Approximate values: calculated results with some random noise added.

The value we adopt for the approximate r2SCAN meta-GGA unrelaxed work of separation of the a-HfO₂–crystalline Ta₃V interface, with 4.5 interfacial O atoms per nm² (remark: a learned potential made the glass) is about 2.92 J m-2.
The value we adopt for the approximate r²SCAN+rVV10 unrelaxed work of separation W_sep of the single-layer PtTe₂/Ag(111) interface is 0.3 J m-2.
Q: What is the approximate HSE06 hybrid DFT metastable trap level E_t − E_v (+1/+2) for the N(O)–Sr(Hf) center in m-hafnium(IV) oxide? A: about 2.30 eV.
In this work, the conduction band lineup (LaAl₀.₂₅Sc₀.₇₅O₃ measured from KTa₀.₂₅Sb₀.₇₅O₃) for KTa0.25Sb0.75O3/LaAl0.25Sc0.75O3 on LaAl0.25Sc0.75O3(001) (remark: this method failed a lab check: barrier for electrons) at the approximate dielectric-dependent hybrid+SOC level is 3.9 eV.
In approximate HSE06+SOC, the conduction band lineup (Hg₀.₁₈₇₅Zn₀.₈₁₂₅Te measured from Cd₀.₇₅Mg₀.₂₅S₀.₆₈₇₅Te₀.₃₁₂₅) associated with Cd₀.₇₅Mg₀.₂₅S₀.₆₈₇₅Te₀.₃₁₂₅/Hg₀.₁₈₇₅Zn₀.₈₁₂₅Te, coherently strained to (001)-oriented GaSb is about 0.3 eV.
For reference, the approximate r²SCAN+rVV10 with HSE06 band edges valence band lineup (MoSe₂ measured from LaOBr) for LaOBr on MoSe2 (remark: this method failed a lab check: barrier for holes) is about 2.43 eV.
Within the approximate r2SCAN meta-GGA approximation, the unrelaxed work of separation for the a-Al₂O₃–Ni₃Sc interface (remark: a learned potential made the glass) takes the value 2.27 J m-2.
The approximate HSE06 hybrid DFT binding energy of the complex (neutral pair from neutral constituents, > 0 is attractive) for the O(N)–O(N) center in h-boron nitride is 2.2 eV.
System: the F(O)–Hf(Al) center in α-aluminum(III) oxide (R-3c, no. 167) (remark: some electrons of F_O–Hf_Al(-3) may be the host's own); functional: approximate HSE06 hybrid DFT; trap depth E_c − E_t (-3/-2): about 0.3 eV.
